Predictions of a model fitted to DFT for possibly hypothetical materials (not calculations)

When tetragonal LaGd$_{3}$SiGe$_{14}$Os$_{4}$Rh$_{2}$ (P4/nmm) is calculated with ML-r2SCAN meta-GGA, the bulk modulus is 131 GPa.
When CaIr2Zn3 (P6/mmm) is calculated with ML-r2SCAN meta-GGA, the bulk modulus is 129 GPa.
When In2TeSe4 (C2) is calculated with ML-r²SCAN+rVV10, the bulk modulus is 21.5 GPa.
We ran ML-r2SCAN meta-GGA on monoclinic LaTa$_{4}$In$_{2}$O$_{11}$ (Pm) and found that its bulk modulus is 134 GPa.
We ran ML-r2SCAN meta-GGA on Ti5NbAl4Ru2 (Immm) and found that its bulk modulus is 154 GPa.
When monoclinic La$_{3}$SbWO (P2$_{1}$/m) is calculated with ML-r²SCAN+rVV10, the bulk modulus is 65 GPa.
We ran ML-r2SCAN meta-GGA on orthorhombic Y$_{5}$HfCrIr$_{2}$ (Imm2) and found that its bulk modulus is 76 GPa.
When monoclinic Os$_{3}$P$_{2}$S$_{4}$ (P2$_{1}$) is calculated with ML-r2SCAN meta-GGA, the bulk modulus is 199 GPa.